This document contains no calculations or measurements, only machine-learned estimates of what each named method would give. Some random noise has been added.

For reference, the estimated HSE overall binding energy for the vacancy-dopant cluster As3CV in Si (remark: all defects neutral) is 5.59 eV.
The value we adopt for the estimated HSE E$_{bind}$ for neutral defects (> 0 is attractive) of the Nb-F pair (Nb$_\text{Si}$–F$_\text{Si}$) in zincblende SiGe (F$\bar{4}$3m, an ordered alloy) is 1.50 eV.
Our estimated HSE estimate of the pairing energy for neutral pair from neutral constituents (energy released on pairing) for Cd on Ge's site next to O on Ge's site in zinc-blende SiGe (F-43m, an ordered alloy) is 1.48 eV.
Property: binding energy Eb for neutral defects (energy released on pairing); system: the (Fe_Si + Mg_Si) complex in zinc-blende GeSi (ordered alloy phase); estimated HSE value: 0.4 eV.
Result for interstitial Co held at a vacancy with four In on neighbouring lattice sites in Si-I (remark: all defects neutral), estimated HSE level, interstitial trapping energy: 1.8 eV.
Estimated HSE | interstitial Cu next to interstitial H in zinc-blende SiGe (F-43m, an ordered alloy) | pair binding energy for neutral defects (positive means attraction) | 1.59 eV
The estimated HSE result for the E_b (energy cost of separating the pair) for neutral pair from neutral constituents of the Ag_{i}-Mo_{Si} complex in Si-I is 2.8 eV.
For a system consisting of germanium (Ge) containing the Pd_i defect attached to a vacancy with four Sb on neighbouring lattice sites (remark: all defects neutral), the estimated HSE interstitial trapping energy is 1.7 eV.
Density functional theory with estimated HSE puts the interstitial binding energy (relative to the existing neutral cluster and a distant neutral interstitial, positive if bound) for interstitial Ni held at the dopant-decorated vacancy Ga4V in Si at 1.7 eV.
We report the estimated HSE binding energy (positive if they attract) (between neutral defects) for the Sb_Ge–B_i complex in diamond-cubic Ge (#227) as 0.31 eV.
Density functional theory with estimated HSE puts the binding energy (positive if they attract) (between neutral defects) for a defect pair of Ca on the Si site and B on the Ge site in zinc blende Si0.5Ge0.5 (chemically ordered alloy) at 1.09 eV.
Checked the estimated HSE binding energy E_b for neutral pair from neutral constituents (isolated defects minus complex) for a Ru dopant on a Si site paired with Mn at an interstitial site in zinc blende SiGe (No. 216, ordered alloy structure) and got about 1.4 eV.
System: the complex formed by the Ge vacancy and interstitial Li (V(Ge)–Liᵢ) in zinc-blende SiGe (F4̄3m, ordered alloy); functional: estimated HSE; binding energy E_b for neutral defects (positive = bound): 1.1 eV.
